The numbers that follow are not calculations or measurements: all are machine-learned estimates of what the specified method would give. Some random noise has been added.

Property: E_bind (neutral defects, positive if bound); system: a lithium–zirconium defect pair (Li_i–Zr_i) in α-SnO (P4/nmm); estimated HSE06 value: 0.40 eV.
[estimated HSE06] The pair binding energy (> 0 is attractive) for neutral defects for the Hf<sub>i</sub>–Ta<sub>W</sub> complex in 2H-S<sub>2</sub>W (P6<sub>3</sub>/mmc) is about 1.5 eV.
The estimated r2SCAN functional places the relaxed work of separation (cost per unit area of detaching the film, with the impurity on the more favourable face) for a film of Au(111) on Si-terminated La2SiO5(010) with N at 5.7 atoms per nm² at the interface (remark: not checked against measurements) at about 0.06 J m-2.
If estimated HSE06 is used for a H–Li defect pair (H$_\text{i}$–Li$_\text{i}$) in diamond (C), the resulting binding energy E$_{b}$ for neutral defects (positive = bound) is 2.6 eV.
With exchange and correlation described by estimated HSE06, the binding energy for neutral defects (positive = bound) for gold at an interstitial site complexed with the nitrogen self-interstitial in h-BN is about 1.1 eV.
